Quick answer: Fe12Tb2As7 has a room-temperature ML-estimated thermal conductivity of 1.74 W/m·K.
The ML-estimated thermal conductivity of LiLaTeO, for what it's worth, is 2.4 W/(m K).